Machine-learning estimates, not calculations

ML-estimated hybrid DFT (HSE06) run on alpha-quartz germania, tellurium incorporated on the oxygen sublattice neighboring an interstitial beryllium atom finished: E_bind (Te_O⁰ + Be_i⁰ → (Te_O-Be_i)⁰, positive means attraction) = 0.87 eV
ML-estimated hybrid DFT (HSE06) run on wurtzite aluminum nitride (space group #186), phosphorus incorporated on the aluminum sublattice neighboring an interstitial cobalt atom finished: E_bind (P_Al⁰ + Co_i⁰ → (P_Al-Co_i)⁰, positive means attraction) = 1.73 eV
ML-hybrid DFT (HSE06) run on α-germanium, interstitial chromium atom neighboring an interstitial fluorine atom finished: E_bind (neutral pair from neutral constituents, positive means attraction) = 1.39 eV
surrogate hybrid DFT (HSE06) run on baddeleyite (zirconium dioxide), niobium incorporated on the zirconium sublattice neighboring antisite oxygen on the zirconium sublattice finished: E_bind (Nb_Zr⁻¹ + O_Zr⁻⁴ → (Nb_Zr-O_Zr)⁻⁵, positive means attraction) = 0.2 eV